Surrogate-model predictions

We ran ML-HSE06 on Al occupying one Ga site directly beside Re at a site normally held by Zn in InGaZnO4 [P2/m] (an ordered alloy) (remark: shallow levels aren't counted) and found that its transition level below conduction band (+3/+2) is 1.31 eV. We ran ML-HSE06 on Ga on Zr's site next to Sb on Zr's site in monoclinic ZrO2 [P21/c] (remark: shallow levels aren't counted) and found that its energy of the +2/+1 transition below the conduction band bottom is 4.85 eV. We ran estimated HSE06 on Te on the N sublattice directly beside Fe occupying one Al site in wurtzite AlN (remark: shallow levels aren't counted) and found that its CBM-referenced depth of ε(+2/+1) is 4.51 eV. We ran ML-HSE06 on a complex of the Re_Zn substitutional defect and the Ag-on-Zn substitution at nearest-neighbour separation in zinc-blende ZnS (remark: shallow levels aren't counted) and found that its transition level below conduction band (+2/+1) is 3.32 eV. We ran ML-predicted HSE06 on C occupying one Zr site and Ti substituting for Hf side by side in Hf0.5Zr0.5O2 in hafnia's polar orthorhombic form, with Hf and Zr in alternate (001) planes (remark: shallow levels aren't counted) and found that its transition level below conduction band (+2/+1) is 4.8 eV. When the In_Si-In_Si complex in β-Si3N4 is calculated with ML-estimated HSE06 (remark: shallow levels aren't counted), the transition level below conduction band (0/-1) is 5.1 eV. We ran ML-estimated HSE06 on Nb occupying one C site and F at an interstitial site on neighbouring sites in 4H-SiC (remark: shallow levels aren't counted) and found that its transition level below conduction band (0/-1) is 0.18 eV. We ran ML-predicted HSE06 on a complex of a Be atom at an interstitial site and a F_i interstitial in α-quartz SiO2 (remark: shallow levels aren't counted) and found that its distance of the +1/-1 level below the conduction band is 1.57 eV.